Properties predicted by machine learning for possibly hypothetical materials (not first-principles results).

ML-r2SCAN run on NpAl6Si8Ir2Rh3 (space group P1) finished: ω_p,min = 1.21 eV
ML-r2SCAN run on BrPd6Ir (space group P4/mmm) finished: ω_p,min = 2.76 eV
ML-r2SCAN run on YBiInO6 (space group P-31c) finished: ω_p,min = 1.12 eV
ML-r2SCAN run on Er2Cr2C3 (space group C2/m) finished: ω_p,min = 1.46 eV